About these data: all values are estimated by a machine-learned model of the named method and are neither calculated nor measured. Some random noise has been added.

For the pair binding energy (energy of the isolated neutral defects minus that of the neutral pair) of the Sr-on-Ge substitution as a nearest neighbour of a single Nb interstitial in SiGe, ordered as zinc blende (the real alloy is random), ML-HSE06 yields 2.4 eV.
With the ML-HSE06 functional, the binding energy (drop in energy from two distant neutral defects to one neutral pair) for Ge containing vanadium at a site normally held by Ge and the S interstitial as nearest neighbours works out to 1.8 eV.
Within ML-HSE06, the interstitial trapping energy (energy before capture minus energy after, neutral charge states throughout) for a vacancy whose nearest neighbours include one Te in Si (Fd-3m) with the H interstitial attached comes to 2.8 eV.
Note that the ML-HSE06 association energy (energy released on pairing, with all species neutral) for O at a site normally held by Ge next to an interstitial C atom in SiGe is about 3.1 eV.
